crystal; method; remark; electron barrier [eV]
trigonal CaMg2Sb2(0001) contacted by hexagonal MoN(11-20); ML-r²SCAN+rVV10 with HSE06 band edges; this method failed a lab check; 0.56